# Predictions of a model fitted to DFT for possibly hypothetical materials (not calculations)

1. SrZr6B2S3O24 (space group P2/m): ML-r2SCAN shifted to the HSE06 gap real part of the complex refractive index at 589 nm 1.9
2. CsAl(SeO₄)₂ (space group No. 147): ML-r²SCAN e⁻ polaron binding energy 157 meV
3. Rb₃CeU₂O₉ (space group No. 156): ML-r2SCAN+U and HSE06 phonon contribution to the static permittivity 14
4. TiN(001) on ZrSiO4(100) (zircon structure): ML-r2SCAN+rVV10 (remark: this method failed a lab check) min(W_sep, 2γ_metal) 0.8 J m-2
5. LaTi₃In₂ (space group No. 26): ML-r²SCAN resistivity scaling figure of merit ρλ for the best axis 30 ×10⁻¹⁶ Ω m²
6. Zn₂AlTiSi₂O₉F (space group No. 1): ML-r²SCAN maximum longitudinal piezoelectric voltage coefficient 20 mV m/N
7. Ni₃CuCd₄Ti₄ (space group No. 156): ML-r2SCAN+rVV10 ρ_calc 7.8 g/cm³
8. K₂VSe₃ (space group No. 2): ML-r2SCAN+rVV10 ΔHf (incl. SOC) -1.2 eV per atom
9. YPtAu₂ (space group No. 119): ML-r²SCAN volume 19 Å^3/atom
10. Au2Ag5 (space group C2/m): ML-r²SCAN width of the photon-energy range with hyperbolic dispersion 0.00 eV
11. Ti₂Al₂CoCuIrRh (space group No. 12): ML-r²SCAN paramagnetic Curie–Weiss temperature 90 K
12. Au₄Zn₅Al (space group No. 12): ML-r²SCAN ΔHf (incl. SOC) -0.2 eV per atom
13. Ga₃FePt₈O₄ (space group No. 12): ML-r²SCAN absolute spin polarisation at the Fermi level 1 %
14. CaAu8 (space group P3): ML-r²SCAN minimum plasma frequency 5.6 eV
15. Al2VMn3 (space group P4/mmm): ML-r²SCAN vm 3.9 km s⁻¹
16. Li₆BeO₄ (space group No. 137), vacancy on the Li sublattice: ML-r2SCAN+rVV10, against HSE06's band edges ionization energy of the deepest defect level, measured from the nearer band edge 1.6 eV